Surrogate-model predictions

Pt(100)/NaHoS2(0001)
functional: estimated r2SCAN+rVV10
remark: this method failed a lab check: work of separation
work of separation: 0.7 J m⁻²